Rough figures, taken from calculations and perturbed at random

crystal; space group; system; functional; remark; trap level E_t − E_v (0/+1) [eV]
monoclinic zirconium oxide; P21/c; defect pair of substitutional La on the Zr site and substitutional Si on the Zr site; approximate DFT-HSE06; the host may rearrange around La_Zr–Si_Zr(+1); 0.46
diamond cubic silicon; -; defect pair of a substitutional Sb impurity and a substitutional Se impurity; approximate DFT-HSE06; -; 1.14